- CaSiN2 (Pna21), neutral Si vacancy, Si-rich: ML-r²SCAN formation energy before geometry optimization 12.0 eV
- HgY2O4 (Pnma), neutral Y monovacancy (V_Y), in the yttrium-rich limit: ML-r²SCAN formation energy before geometry optimization 15.8 eV
- SrMgTi2ZnGe2F18 (P-31c), neutral F monovacancy (V_F), in the fluorine-rich limit: ML-r²SCAN formation energy before geometry optimization 5.8 eV
- Mg4WPd (C2/m), neutral W monovacancy (V_W), in the tungsten-rich limit: ML-r²SCAN formation energy before geometry optimization 1.42 eV
- ordered In0.5Ga0.5N (Pmc2_1), neutral N monovacancy (V_N), in the nitrogen-rich limit: ML-r²SCAN formation energy before geometry optimization 1.87 eV
- AuHg2InS4 (Pmn2_1), neutral Au monovacancy (V_Au), in the gold-rich limit: ML-r²SCAN formation energy before geometry optimization 1.10 eV
- Ca10Te3SeO22 (P4/m), neutral O vacancy, O-rich: ML-r²SCAN formation energy before geometry optimization 3.25 eV
- ZnTa2(As2O7)3 (P2_1/c), neutral Ta monovacancy (V_Ta), in the tantalum-rich limit: ML-r²SCAN formation energy before geometry optimization 19.7 eV